Approximate values from a learned model for possibly hypothetical materials (not simulated directly)

1. a-Zr0.54Ta0.23Ti0.12Nb0.11O2.17: ML-r2SCAN meta-GGA (remark: a learned potential made the glass) static relative permittivity 22.8
2. amorphous Te67Mo25Y8 oxynitride with 19% N: ML-r2SCAN meta-GGA (remark: a learned potential made the glass) static relative permittivity 20.0
3. a-Te0.65Sr0.35O1.65: ML-r2SCAN meta-GGA (remark: a learned potential made the glass) static relative permittivity 14.9
4. amorphous Ti60Al24Ta16 oxide: ML-r2SCAN meta-GGA (remark: a learned potential made the glass) static relative permittivity 21.6
5. amorphous Hf78La15Si7 oxide: ML-r2SCAN meta-GGA (remark: a learned potential made the glass) static relative permittivity 18.8
6. a-NiSiN (atomic ratio Ni:Si:N = 14:54:32, 2.501 g/cm3): ML-r2SCAN meta-GGA (remark: a learned potential made the glass) static relative permittivity 13.1
7. amorphous silicon aluminum strontium oxynitride (Si0.64Al0.26Sr0.1O1.493N0.185): ML-r2SCAN meta-GGA (remark: a learned potential made the glass) static relative permittivity 6.24
8. a-Si0.65Zr0.19Li0.16O1.76: ML-r2SCAN meta-GGA (remark: a learned potential made the glass) static relative permittivity 6.67
9. amorphous Zn63Ag23Sn14 oxide: ML-r2SCAN meta-GGA (remark: a learned potential made the glass) static relative permittivity 14.4
10. amorphous Ge44Sb15Te41: ML-r2SCAN meta-GGA (remark: a learned potential made the glass) static relative permittivity 33.5
11. a-Si0.94Sr0.06Ox: ML-r2SCAN meta-GGA (remark: a learned potential made the glass) static relative permittivity 4.49
12. amorphous silicon yttrium calcium oxynitride (Si0.6Y0.33Ca0.07O0.74N0.683): ML-r2SCAN meta-GGA (remark: a learned potential made the glass) static relative permittivity 12.2
13. amorphous Mg50N34Si16 oxide: ML-r2SCAN meta-GGA (remark: a learned potential made the glass) static relative permittivity 8.2
14. a-In0.46S0.34Ga0.2: ML-r2SCAN meta-GGA (remark: a learned potential made the glass) static relative permittivity 23.4
15. a-Hf0.63H0.21Si0.08B0.08 (2.623 g/cc): ML-r2SCAN meta-GGA (remark: a learned potential made the glass) static relative permittivity 17.1
16. amorphous Ge18S51Se31: ML-r2SCAN meta-GGA (remark: a learned potential made the glass) static relative permittivity 6.00
17. a-Al0.76Ti0.16Mg0.08Ox: ML-r2SCAN meta-GGA (remark: a learned potential made the glass) static relative permittivity 10.9
18. a-Sn0.87Al0.13Ox: ML-r2SCAN meta-GGA (remark: a learned potential made the glass) static relative permittivity 14.1
19. a-B0.42Al0.26Si0.23La0.09O1.61: ML-r2SCAN meta-GGA (remark: a learned potential made the glass) static relative permittivity 6.27
20. amorphous Sn82In11Si7 oxide: ML-r2SCAN meta-GGA (remark: a learned potential made the glass) static relative permittivity 14.2
21. amorphous Ge58Sb24S18: ML-r2SCAN meta-GGA (remark: a learned potential made the glass) static relative permittivity 27.1
22. a-TeHfOx (Te:Hf = 58:42): ML-r2SCAN meta-GGA (remark: a learned potential made the glass) static relative permittivity 16.9
23. a-Na0.8Ge0.13Si0.07Ox: ML-r2SCAN meta-GGA (remark: a learned potential made the glass) static relative permittivity 8.1
24. Zr0.96C0.04 metallic glass (2.475 g/cc): ML-r2SCAN meta-GGA (remark: a learned potential made the glass) static relative permittivity 17.2
25. a-Ti0.7Ge0.19Nb0.11O2.05: ML-r2SCAN meta-GGA (remark: a learned potential made the glass) static relative permittivity 22.3
26. amorphous Ti28Zr25Ta24Y23 oxide: ML-r2SCAN meta-GGA (remark: a learned potential made the glass) static relative permittivity 22.8
27. a-P0.84Al0.16Ox: ML-r2SCAN meta-GGA (remark: a learned potential made the glass) static relative permittivity 4.65
28. amorphous Hf56B44 oxide: ML-r2SCAN meta-GGA (remark: a learned potential made the glass) static relative permittivity 12.0
29. a-Se0.7Zr0.16In0.14: ML-r2SCAN meta-GGA (remark: a learned potential made the glass) static relative permittivity 18.3
30. a-HfSiZrOx (Hf:Si:Zr = 71:16:13): ML-r2SCAN meta-GGA (remark: a learned potential made the glass) static relative permittivity 16.6
31. amorphous P71N29 oxide: ML-r2SCAN meta-GGA (remark: a learned potential made the glass) static relative permittivity 6.50
32. a-Ti0.54Nb0.38Ba0.08O2.11: ML-r2SCAN meta-GGA (remark: a learned potential made the glass) static relative permittivity 26.9